A fitted model's guesses for real and hypothetical materials:

compound & method & remark & Young's modulus of elasticity [GPa] \\
\hline
a-Y$_{0.71}$H$_{0.29}$ (2.462 g/cc) & ML-r²SCAN+rVV10 & a learned potential made the glass & 62 \\
a-B$_{0.44}$Sc$_{0.28}$Si$_{0.15}$Zr$_{0.13}$O$_{1.64}$ & ML-r²SCAN+rVV10 & a learned potential made the glass & 81 \\
amorphous Ag3Se80Te17 & ML-r²SCAN+rVV10 & a learned potential made the glass & 14.9 \\
a-As$_{0.14}$Sb$_{0.71}$Te$_{0.15}$ & ML-r²SCAN+rVV10 & a learned potential made the glass & 29.1 \\
a-Ti$_{0.68}$Sr$_{0.27}$Y$_{0.05}$O$_{1.7}$ & ML-r²SCAN+rVV10 & a learned potential made the glass & 93 \\
a-In$_{0.19}$Se$_{0.81}$ & ML-r²SCAN+rVV10 & a learned potential made the glass & 20.2 \\
a-Zr$_{0.73}$Si$_{0.2}$Ti$_{0.07}$O$_2$ & ML-r²SCAN+rVV10 & a learned potential made the glass & 121 \\
Fe$_{0.56}$Ga$_{0.19}$Zr$_{0.1}$B$_{0.15}$ metallic glass & ML-r2SCAN & a learned potential made the glass; the modulus is about 15% above a fully relaxed glass's & 131 \\
a-W$_{0.25}$Si$_{0.11}$Sb$_{0.48}$Te$_{0.16}$ & ML-r²SCAN+rVV10 & a learned potential made the glass & 50.3 \\
a-Zr$_{0.47}$Si$_{0.37}$Ta$_{0.16}$O$_{2.08}$ & ML-r²SCAN+rVV10 & a learned potential made the glass & 93 \\
amorphous Sb27As14P9Se50 & ML-r²SCAN+rVV10 & a learned potential made the glass & 19.5 \\
amorphous In63W20Ge17 oxide & ML-r²SCAN+rVV10 & a learned potential made the glass & 84 \\